Neural-network predictions (not simulated directly):

SbCsO3 (Cc) by ML-r²SCAN+rVV10 → hole mass 10.6 m_e